compound & functional & remark & result \\
\hline
Fm-3m CdF2(110) on Pm-3m CsPbF3(100) & ML-r2SCAN+rVV10 with HSE06 band edges & - & valence band lineup (CdF2 measured from CsPbF3) -3.92 eV \\
cubic scandium fluoride (100)/hexagonal cadmium sulfide (10-10) stack & ML-r2SCAN+rVV10 with HSE06 band edges & - & valence band lineup (ScF3 measured from CdS) -4.50 eV \\
rhombohedral RbYS2 (10-14)/orthorhombic rhodium(III) sulfide (001) stack & ML-r2SCAN+rVV10 with HSE06 band edges & - & valence band lineup (RbYS2 measured from Rh2S3) -0.75 eV \\
cubic sodium chloride (100)/tetragonal lanthanum copper oxyselenide (101) stack & ML-r2SCAN+rVV10 with HSE06 band edges & - & valence band lineup (NaCl measured from LaCuOSe) -3.61 eV \\
rhombohedral cesium oxide (10-14)/monoclinic arsenic triselenide (010) stack & ML-r2SCAN+rVV10 with HSE06 band edges & - & valence band lineup (Cs2O measured from As2Se3) 0.90 eV \\
cubic rubidium bromide (100)/cubic barium selenide (100) stack, coincidence cell 2 & ML-r2SCAN+rVV10 with HSE06 band edges & - & valence band lineup (RbBr measured from BaSe) -2.01 eV \\
orthorhombic SrN6 (113)/hexagonal beryllium oxide (11-20) stack & ML-r2SCAN+rVV10 with HSE06 band edges & - & valence band lineup (SrN6 measured from BeO) 1.33 eV \\
P21/c NdS2(100) on Fddd SrN6(011) & ML-r2SCAN+rVV10 with HSE06 band edges & 4f levels left out & valence band lineup (NdS2 measured from SrN6) 1.76 eV \\
cubic ErAuSn (110)/cubic lanthanum phosphide (100) stack & ML-r2SCAN+rVV10 with HSE06 band edges & 4f levels left out & valence band lineup (ErAuSn measured from LaP) 0.64 eV \\
orthorhombic Sr3Sn2O7 (100)/triclinic HZO (101) [baddeleyite (-101)] stack & ML-r2SCAN+rVV10 with HSE06 band edges & - & valence band lineup (Sr3Sn2O7 measured from HfZrO4) -0.23 eV \\
hexagonal zinc oxide (11-20)/orthorhombic thallium fluoride (100) stack & ML-r2SCAN+rVV10 with HSE06 band edges & - & valence band lineup (ZnO measured from TlF) -0.08 eV \\
orthorhombic potassium aurate (010)/tetragonal copper gallium diselenide (101) stack & ML-r2SCAN+rVV10 with HSE06 band edges & - & valence band lineup (KAuO2 measured from CuGaSe2) 0.47 eV \\
cubic germanium (100)/rhombohedral aluminum carbide (0001) stack & ML-r2SCAN+rVV10 with HSE06 band edges & - & valence band lineup (Ge measured from Al4C3) 1.30 eV \\
Pa-3 PtP2(110) on F-43m BAs(110) & ML-r2SCAN+rVV10 with HSE06 band edges & - & valence band lineup (PtP2 measured from BAs) -0.55 eV \\
monoclinic bismuth tetratitanate (20-1)/cubic strontium titanate (110) stack & ML-r2SCAN+rVV10 with HSE06 band edges & - & valence band lineup (Bi2Ti4O11 measured from SrTiO3) 0.15 eV \\
Pca21 PtGeSe(010) on Cmc21 Si2N2O(110), fit 2 & ML-r2SCAN+rVV10 with HSE06 band edges & - & valence band lineup (PtGeSe measured from Si2N2O) 1.17 eV \\
rhombohedral SrNiF6 (11-20)/orthorhombic Pb2OClF (010) stack & ML-r2SCAN+rVV10 with HSE06 band edges & - & valence band lineup (SrNiF6 measured from Pb2OClF) -3.07 eV \\
cubic barium fluoride (110)/monoclinic gallium oxide (100) stack & ML-r2SCAN+rVV10 with HSE06 band edges & - & valence band lineup (BaF2 measured from Ga2O3) -1.91 eV \\
P-421m BaS3(001) on P212121 Ag2GeO3(010), fit 2 & ML-r2SCAN+rVV10 with HSE06 band edges & - & valence band lineup (BaS3 measured from Ag2GeO3) 0.06 eV \\
tetragonal sodium octafluoroprotactinate(V) (110)/cubic copper niobium selenide (110) stack & ML-r2SCAN+rVV10 with HSE06 band edges & - & valence band lineup (Na3PaF8 measured from Cu3NbSe4) -4.79 eV \\
tetragonal magnesium silicon arsenide (100)/monoclinic gallium oxide (100) stack & ML-r2SCAN+rVV10 with HSE06 band edges & - & valence band lineup (MgSiAs2 measured from Ga2O3) 3.35 eV \\
rhombohedral GST124 (0001)/orthorhombic TiP2S6 (110) stack & ML-r2SCAN+rVV10 with HSE06 band edges & - & valence band lineup (GeSb2Te4 measured from TiP2S6) 2.09 eV \\
rhombohedral RbLaS2 (10-14)/rhombohedral RbHoO2 (10-14) stack & ML-r2SCAN+rVV10 with HSE06 band edges & 4f levels left out & valence band lineup (RbLaS2 measured from RbHoO2) 0.59 eV \\
cubic aluminum antimonide (110)/tetragonal CuBSe2 (101) stack & ML-r2SCAN+rVV10 with HSE06 band edges & - & valence band lineup (AlSb measured from CuBSe2) 0.26 eV \\